Machine-learning estimates, not calculations

Calculations on the NaInS₂(101̄1) [R3̄m]/CaCd₂As₂(0001) [P3̄m1] interface with ML-predicted r²SCAN+rVV10 yield an interfacial work of separation of 0.55 J/m^2.

With ML-predicted r²SCAN+rVV10, we obtain for the Pt(100) [Fm3̄m]/Pd₃Te₂(021) [Cmcm] interface an interfacial work of separation of 2.95 J/m^2.